Properties predicted by machine learning for materials that may not exist

ThY6Ge4Se3 (space group Cmmm, orthorhombic), (112) facet
functional: ML-r²SCAN
meta-GGA (r2SCAN) adsorption energy for *N: -0.90 eV